Values estimated by a neural network for real and hypothetical materials

C₁₁H₁₃Cl₂F₃SPt in P1̄, no. 2
functional: ML-r²SCAN+rVV10
m_h*: 13 m_0

Tb6CoBi2 in P-62m
functional: ML-r²SCAN
electrical resistivity at 300 K: 142 micro-ohm cm

(001) V₂TiLi₃O₆ surface in P1̄, no. 2
functional: an ML model of the study of adsorption in HSE06+D4 (starting from r²SCAN's structures)
adsorption energy ΔE_H calculated with HSE06+D4: 0.1 eV

amorphous 50.3TeO₂-45SrO-4.7Ta₂O₅ (mol%)
functional: an ML model of a learned potential
mass per unit volume: 4.8 g/cc

a-As₂₉Ge₂₂Se₃₂Te₁₇
functional: ML-r²SCAN+rVV10
remark: a learned potential made the glass
elastic modulus (E): 21 GPa

(102) ordered In₀.₇₅Al₀.₂₅P surface in I4̄2m, no. 121
functional: ML-r²SCAN
IP: 5.6 eV

a-Si₀.₈₃B₀.₀₉La₀.₀₅Ba₀.₀₃O₁.₃₃₅N₀.₃₇₇
functional: ML-r²SCAN with HSE06's shift
remark: a learned potential made the glass; this method failed a lab check
predicted Tauc-plot optical bandgap: 5.6 eV

Ag3GaAl in Cmcm
functional: ML-r²SCAN
bare plasma frequency ω_pl: 6.5 eV

Sr₂₆BaO₂₇ in Fm3̄m, no. 225
functional: ML-r²SCAN
formation enthalpy: -3.0 eV per atom

AlCr electrode on a-ZrO₂
functional: ML-r²SCAN
remark: a learned potential made the glass; this method failed a lab check
effective work function (EWF): 3.7 eV

Bi₂Cs₃SbF₁₂ in Pna2₁, no. 33
functional: ML-r²SCAN
high-frequency dielectric constant: 2.6

Si/SiGe (3.125% Ge), strained to Si₀.₃₇₅Ge₀.₆₂₅ (001)
functional: ML-HSE06 + spin-orbit coupling
remark: this method failed a lab check
valence band offset (Si relative to Si₀.₉₆₈₇₅Ge₀.₀₃₁₂₅): 0.0 eV